AuBSe2 (#1) by ML-r2SCAN+rVV10 shifted to the HSE06 gap => optical constant n at 589 nm 3.24